Estimates for ideal, clean interfaces

At the estimated r2SCAN+rVV10 level, the Ni2B (101)–La (001) interface (remark: this method has passed no lab check, and failed one on pairs that react) shows an interfacial cleavage energy of 3.46 J m⁻².